Li4PH (I41/a) by ML-DFT (r2SCAN) => distance to the next conduction band 0.72 eV